* CePuO4 (space group P4/mmm): ML-r2SCAN electron effective mass 5.0 m_0
* GdAlAgF7 (space group P3221): ML-r2SCAN electron effective mass 0.68 m_0